Estimates from a network trained on simulations for materials that may not exist.

| compound | symmetry | case | functional | remark | donor level (+1/0) above E<sub>v</sub> [eV] |
|---|---|---|---|---|---|
| TaON | P2<sub>1</sub>/c, No. 14 | W on the Ta site | ML-HSE06 hybrid DFT | further charges may be stable | 2.46 |
| V<sub>2</sub>O<sub>5</sub> | Pmmn, No. 59 | Mo on the vanadium site | ML-HSE06 hybrid DFT | further charges may be stable | 2.55 |